crystal, symmetry, system, theory, remark, result
"amorphous LaAlOxNy (La:Al = 78:22, O:N = 78:22)", -, -, ML-r²SCAN+rVV10, a learned potential made the glass, formation energy E_f -3.07 eV/atom
P21/m TaS3(10-1) on P-43m Cu3NbS4(110), -, -, ML-r²SCAN+rVV10, this method failed a lab check, work of separation 0.47 J m⁻²
In0.1875Ga0.8125As0.6875Sb0.3125–In0.125Ga0.875As0.125Sb0.875 heterointerface on a (001) InP substrate, -, -, ML-HSE06 + SOC, this method failed a lab check, valence-band offset (In0.1875Ga0.8125As0.6875Sb0.3125 minus In0.125Ga0.875As0.125Sb0.875) -0.49 eV
Mo (molybdenum), "Im-3m, cubic", single silicon impurity atom, ML-r²SCAN, -, solution enthalpy referenced to the pure solute element -0.54 eV